Estimated by a model fitted to DFT

Within ML-predicted r2SCAN+rVV10, the rock-salt HgPo(100)/tetragonal SrS2(112) interface (remark: this method failed a lab check: work of separation) is found to have a work per unit area to separate the interface into two free surfaces of 0.59 J/m².
the cubic LaNi2(111)/hexagonal BN(0001) interface was studied in ML-predicted r2SCAN+rVV10 (remark: this method failed a lab check: work of separation), where its work per unit area to separate the interface into two free surfaces equals 0.7 J/m².
the tetragonal FePt(001)/orthorhombic AgCuS(110) interface was studied in ML-predicted r2SCAN+rVV10 (remark: this method failed a lab check: work of separation), where its work per unit area to separate the interface into two free surfaces equals 2.39 J/m².
Within ML-predicted r2SCAN+rVV10, Ce(111) on SrO-ended SrTiO3(001) (cubic perovskite structure) (remark: this method failed a lab check: a work of adhesion's change between two substrates) is found to have a reversible work per unit area to separate the interface into two free surfaces of 1.56 J/m².
Within ML-predicted r2SCAN+rVV10, the tetragonal PbTiO3(100)/orthorhombic PdF4(100) interface is found to have a work per unit area to separate the interface into two free surfaces of 1.55 J/m².
the orthorhombic CoAsS(010)/cubic CuBr(100) interface was studied in ML-predicted r2SCAN+rVV10, where its work per unit area to separate the interface into two free surfaces equals 0.92 J/m².
Within ML-predicted r2SCAN+rVV10, I41md NbP(103) on I4/mmm Tb2O2Te(101) (remark: this method failed a lab check: work of separation) is found to have a work per unit area to separate the interface into two free surfaces of 1.11 J/m².
the delafossite PtCoO2(01-12)/cubic LaPd3(111) interface was studied in ML-predicted r2SCAN+rVV10, where its work per unit area to separate the interface into two free surfaces equals 2.19 J/m².
the TiSi2(111) (Fddd)/orthorhombic PtGe2(010) interface was studied in ML-predicted r2SCAN+rVV10, where its work per unit area to separate the interface into two free surfaces equals 1.97 J/m².
Within ML-predicted r2SCAN+rVV10, the rhombohedral Ni3Se2(10-11)/tetragonal CuAu(001) interface is found to have a work per unit area to separate the interface into two free surfaces of 2.21 J/m².
Within ML-predicted r2SCAN+rVV10, the tetragonal Nb5Se4(110)/orthorhombic antiperovskite Sr3SiO(001) interface (remark: this method failed a lab check: work of separation) is found to have a work per unit area to separate the interface into two free surfaces of 1.1 J/m².
Within ML-predicted r2SCAN+rVV10, the rhombohedral PtTe(0001)/hexagonal Hf5Si3(0001) interface is found to have a work per unit area to separate the interface into two free surfaces of 2.19 J/m².
Within ML-predicted r2SCAN+rVV10, the trigonal Ta2C(01-11)/orthorhombic TcP3(100) interface (remark: this method failed a lab check: work of separation) is found to have a work per unit area to separate the interface into two free surfaces of 2.83 J/m².
the rock-salt InTe(100)/α-Ga(100) interface was studied in ML-predicted r2SCAN+rVV10, where its work per unit area to separate the interface into two free surfaces equals 0.8 J/m².
Within ML-predicted r2SCAN+rVV10, V2O5(001) covered by Ag(111) (remark: this method failed a lab check: a work of adhesion's change between two substrates) is found to have a reversible work per unit area to separate the interface into two free surfaces of 0.82 J/m².
Within ML-predicted r2SCAN+rVV10, TaC(110) covered by Be(0001) (remark: this method has passed no lab check, and failed one on pairs that react) is found to have a reversible work per unit area to separate the interface into two free surfaces of 3.96 J/m².
Cmmm BiTi8O7(010) on Pnma Ca2Si(001) was studied in ML-predicted r2SCAN+rVV10 (remark: this method failed a lab check: work of separation), where its work per unit area to separate the interface into two free surfaces equals 1.57 J/m².
Within ML-predicted r2SCAN+rVV10, Im-3m Na(110) on Fm-3m ScB12(100) is found to have a work per unit area to separate the interface into two free surfaces of 1.52 J/m².
the spinel ZnAl2S4(100)/cubic Y2Ti2O7(100) interface was studied in ML-predicted r2SCAN+rVV10, where its work per unit area to separate the interface into two free surfaces equals 1.51 J/m².
Within ML-predicted r2SCAN+rVV10, P63/mmc Co(0001) on R-3m YOF(0001) (remark: this method failed a lab check: work of separation) is found to have a work per unit area to separate the interface into two free surfaces of 0.47 J/m².
Within ML-predicted r2SCAN+rVV10, the cubic CsPbCl3(100)/CdSb-type ZnAs(010) interface is found to have a work per unit area to separate the interface into two free surfaces of 0.43 J/m².
the tetragonal MgF2(100)/SiC(110) (F-43m) interface was studied in ML-predicted r2SCAN+rVV10, where its work per unit area to separate the interface into two free surfaces equals 0.98 J/m².
Within ML-predicted r2SCAN+rVV10, P63/mmc AlTi4N3(0001) on P63/mmc Re(10-11) is found to have a work per unit area to separate the interface into two free surfaces of 6.01 J/m².
Within ML-predicted r2SCAN+rVV10, the cubic Pd3Sn(100)/cubic Ti2C(100) interface is found to have a work per unit area to separate the interface into two free surfaces of 3.67 J/m².